- KSnAs (10-10)/PbTi3O7 (100) stack: ML-r2SCAN+rVV10 with HSE06 band edges Ev(KSnAs) - Ev(PbTi3O7) 2.8 eV
- Ag2SiO3 (001)/Te (10-10) stack: ML-r2SCAN+rVV10 with HSE06 band edges Ev(Ag2SiO3) - Ev(Te) -1.2 eV
- Ca3AsN (110)/AlInN2 (100) [wurtzite (11-20)] stack: ML-r2SCAN+rVV10 with HSE06 band edges Ev(Ca3AsN) - Ev(AlInN2) 1.5 eV
- InGaN2 (100) [wurtzite (11-20)]/AgLaSe2 (103) [I-42d] stack: ML-r2SCAN+rVV10 with HSE06 band edges Ev(InGaN2) - Ev(AgLaSe2) -0.6 eV
- Ag2GeS3 (100)/ZnSe (110) stack: ML-r2SCAN+rVV10 with HSE06 band edges Ev(Ag2GeS3) - Ev(ZnSe) -0.2 eV
- MgGeO3 (110)/LaP (100) stack: ML-r2SCAN+rVV10 with HSE06 band edges Ev(MgGeO3) - Ev(LaP) -3.9 eV
- SnO2 (110)/Dy2O2Te (101) stack, coincidence cell 2: ML-r2SCAN+rVV10 with HSE06 band edges (remark: 4f levels left out) Ev(SnO2) - Ev(Dy2O2Te) -3.5 eV
- CuSbS2 (100)/ZrS3 (001) stack, coincidence cell 2: ML-r2SCAN+rVV10 with HSE06 band edges Ev(CuSbS2) - Ev(ZrS3) 1.2 eV